Surrogate-model predictions

According to ML-estimated r²SCAN+rVV10, Pbcn W2C(010) on I41/amd NbBO4(110) (remark: this method failed a lab check: work of separation) has a work of separation of 2.3 J m-2.

At the ML-estimated r²SCAN+rVV10 level, P63/mmc Re(0001) on P-3m1 Ge2As2Te5(0001) (remark: this method failed a lab check: work of separation) shows a work of separation of 1.8 J m-2.

At the ML-estimated r²SCAN+rVV10 level, P63/mmc Pt2B(10-10) on Pnma CaH2(001) (remark: this method failed a lab check: work of separation) shows a work of separation of 2 J m-2.

According to ML-estimated r²SCAN+rVV10, a tungsten trioxide (001)/monoclinic bismuth vanadate (010) junction has a work of separation of 0.5 J m-2.